Machine-learning estimates, not calculations

Compound & Theory & Remark & Separation work [J/m^2] \\
\hline
trigonal Ti$_{2}$O(0001)/cubic Nb$_{3}$Te(111) interface & surrogate r²SCAN+rVV10 & - & 4.3 \\
trigonal Ta$_{2}$C(10-10)/orthorhombic AlInN$_{2}$(100) [wurtzite (11-20)] interface & surrogate r²SCAN+rVV10 & this method failed a lab check: work of separation & 3.9 \\